Ag0.5K0.5TaO3/AgNbO3 heterojunction, (001) orientation, at the in-plane lattice constant of AgTaO3
functional: an ML model of a dielectric-dependent hybrid with spin–orbit coupling
remark: this method failed a lab check
valence band step from AgNbO3 to K0.5Ag0.5TaO3: -0.61 eV

KSb0.5Ta0.5O3/KNbO3 heterojunction, (001) orientation, at the in-plane lattice constant of SrZr0.75Sn0.25O3
functional: an ML model of a dielectric-dependent hybrid with spin–orbit coupling
remark: this method failed a lab check
valence band step from KNbO3 to KTa0.5Sb0.5O3: -0.49 eV